Estimates, from a fitted model

Importantly, the ML-estimated C44 of Cu2 Mn1 Ti1 is 81 GPa.